ML-r²SCAN+rVV10 gives Ag(AsAu6)2 in No. 2 a T_D derived from the average phonon frequency of 167 K.
ML-r²SCAN+rVV10 predicts that Cd3BeO4 in No. 215 has a T_D derived from the average phonon frequency of 641 K.
ML-r²SCAN+rVV10 gives AgGe2Br5 in I4/mcm a T_D derived from the average phonon frequency of 178 K.
ML-r²SCAN predicts that zinc indate in No. 62 has a T_D derived from the average phonon frequency of 613 K.
ML-r²SCAN predicts that chromium(III) fluoride in No. 221 has a T_D derived from the average phonon frequency of 627 K.
ML-r²SCAN+rVV10 predicts that CaIn4SnPo8 in No. 160 has a T_D derived from the average phonon frequency of 157 K.
ML-r²SCAN gives Nb2SbAsO10 in No. 85 a T_D derived from the average phonon frequency of 787 K.
ML-r²SCAN gives SrTiIrO6 in No. 149 a T_D derived from the average phonon frequency of 677 K.
ML-r²SCAN gives LiCrPdS4 in No. 8 a T_D derived from the average phonon frequency of 472 K.
ML-r²SCAN gives strontium disulfide in No. 140 a T_D derived from the average phonon frequency of 360 K.
ML-r²SCAN+rVV10 gives Ra3OTe2 in No. 62 a T_D derived from the average phonon frequency of 196 K.
ML-r²SCAN+U+rVV10 predicts that MoSF3 in No. 8 has a T_D derived from the average phonon frequency of 549 K.
ML-r²SCAN+U predicts that Ag2CoF5 in No. 55 has a T_D derived from the average phonon frequency of 420 K.
ML-r²SCAN gives NiAu4S3 in No. 2 a T_D derived from the average phonon frequency of 325 K.
ML-r²SCAN gives Ba4Ta6O19 in No. 197 a T_D derived from the average phonon frequency of 640 K.
ML-r²SCAN+rVV10 predicts that Hg(HBr)2(AsBr6)2 in P-1 has a T_D derived from the average phonon frequency of 380 K.
ML-r²SCAN gives Ba4NbGe2Sb7Pd8 in No. 225 a T_D derived from the average phonon frequency of 210 K.
ML-r²SCAN gives barium titanium sulfide in No. 62 a T_D derived from the average phonon frequency of 350 K.
ML-r²SCAN predicts that Sc5FeTe4 in No. 87 has a T_D derived from the average phonon frequency of 286 K.
ML-r²SCAN+U predicts that La2SiO4Te in No. 57 has a T_D derived from the average phonon frequency of 653 K.
ML-r²SCAN+rVV10 predicts that Ge2Te in No. 164 has a T_D derived from the average phonon frequency of 254 K.
ML-r²SCAN predicts that ordered Mg0.25Cd0.25Zn0.5O in No. 121 has a T_D derived from the average phonon frequency of 620 K.
ML-r²SCAN gives tin(IV) selenite in No. 14 a T_D derived from the average phonon frequency of 715 K.
ML-r²SCAN+U predicts that Mg4CrFe3Rh4O16 in No. 5 has a T_D derived from the average phonon frequency of 743 K.